compound, symmetry, functional, resistivity times mean free path [×10⁻¹⁶ Ω m²]
CoPtS4, No. 10, ML-r2SCAN+rVV10, 25
MnFeIn4, P4/mmm, ML-r2SCAN meta-GGA, 18
Sr2PtAs2, P63mc, ML-r2SCAN meta-GGA, 30
SnHfMn2, No. 123, ML-r2SCAN meta-GGA, 14
Zr3MnRu2, No. 123, ML-r2SCAN meta-GGA, 19
CdZr4Se8, No. 12, ML-r2SCAN meta-GGA, 34
Hf2Zr4SiSn2, No. 166, ML-r2SCAN meta-GGA, 24
LaVSb, No. 62, ML-r2SCAN meta-GGA, 54
Dy6Ni2Si, Immm, ML-r2SCAN meta-GGA, 35
SrCuGa2Sn, No. 44, ML-r2SCAN meta-GGA, 18
YZnSi2, Pnma, ML-r2SCAN meta-GGA, 23
LaRh2GeSb, No. 129, ML-r2SCAN meta-GGA, 17
Co3GaPb2, No. 191, ML-r2SCAN meta-GGA, 22
Y5Ir2Ag2, No. 64, ML-r2SCAN meta-GGA, 26
ZnNi2Se3, No. 164, ML-r2SCAN meta-GGA, 50
La6Fe2Si, No. 71, ML-r2SCAN meta-GGA, 41
Y17IrAl11, No. 8, ML-r2SCAN meta-GGA, 55
SrLa5Mg4, No. 123, ML-r2SCAN meta-GGA, 30
Sc2Cu4MgAl3, P-4m2, ML-r2SCAN meta-GGA, 11
Si3V3Zn2, No. 47, ML-r2SCAN meta-GGA, 28
V3Mn8Al, No. 156, ML-r2SCAN meta-GGA, 33
CaMn2Al9, No. 191, ML-r2SCAN meta-GGA, 26
Fe3Ni, No. 10, ML-r2SCAN meta-GGA, 8
LaIr4Zn, No. 130, ML-r2SCAN meta-GGA, 18
SrCoO, No. 62, ML-r2SCAN meta-GGA, 102
Sr3In2Si, No. 11, ML-r2SCAN meta-GGA, 46
V4SiSe6S2, No. 216, ML-r2SCAN+rVV10, 83
Ga2Pd2AgAuCa2, P-4m2, ML-r2SCAN meta-GGA, 11
Tm3Cu4Sn4, C2/m, ML-r2SCAN meta-GGA, 32
MnNb6InPd, No. 47, ML-r2SCAN meta-GGA, 18
Ba3Ir7Pd2, No. 166, ML-r2SCAN meta-GGA, 17
Co3ScNi8, No. 160, ML-r2SCAN meta-GGA, 11